Estimates, from a fitted model

compound | ML-estimated thermal conductivity [W/(m K)]
TmSbRh = 10.5
rhombohedral SeAu3BrO3 (R3m, #160) = 0.80
La3In5Se12 (Ia-3d) = 0.85
Ta2Te5 = 3.03
Cs4NdPb2Cl11 = 0.346
orthorhombic CBr2 (Pnma, #62) = 2.61
ScGeO3 = 11.8
NiPdSb = 24.6
Al0.7B0.3N = 19.9
Mg3Al2Ge3O12 = 4.30
LaCoSn = 2.21
Li2N3B2 = 11.5
KNa9Sn2Rh3Cl23 = 0.71
PrH4I3O11 = 0.92
Sr1.9Ca0.1MnO2Cu1.5S2 = 1.92
Rb6NaZn9BO14 = 1.67
SrFe3Cu3Ge2O11 = 2.88
KAsH6 = 1.96
LiAg3Se2 = 0.406
KLa(MoO4)2 = 2.63
Be2Zn3Si2Ge3P10 = 17.2
K3Rb11Te16 = 0.59
Zr4SiTe4 = 2.49
AgSbF4 = 0.54
NaFeTeO = 3.50
ZrFeSb = 9.2
SnGeWS6 = 2.16
K3Yb3SnS7 = 1.38
Sb3Se4I = 0.76
Sr0.05Ca0.95 = 96
NbNiSb = 7.7
ZrSbSi = 29.2